Compound	Theory	Unrelaxed W_sep [J m-2]
antimonene monolayer supported on Cu3Au(111)	ML-r2SCAN+rVV10	1.13
MoSSe monolayer (Se side down) supported on Cu3Au(111)	ML-r2SCAN+rVV10	0.75
ZrSe2 monolayer supported on TaN(110)	ML-r2SCAN+rVV10	1.82
arsenene monolayer supported on Y(0001)	ML-r2SCAN+rVV10	4.03
BiOI monolayer supported on Tl(0001)	ML-r2SCAN+rVV10	0.36
arsenene monolayer supported on Pd(110)	ML-r2SCAN+rVV10	2.64
GaSe monolayer supported on Nb2CS2	ML-r2SCAN+rVV10	0.28
GaSe monolayer supported on NiSi2(110)	ML-r2SCAN+rVV10	0.33